Compound & Method & Specific interfacial energy [J m⁻²] \\
\hline
NbCr2 on CdS(0001) & ML-r2SCAN & 0.1 \\
V2H on F-terminated diamond(001) & ML-r2SCAN & -2.1 \\
Ni2Si on InGaAs2(001) & ML-r2SCAN & 1.5 \\
TiB2 on BeTe(001) & ML-r2SCAN & 2.2 \\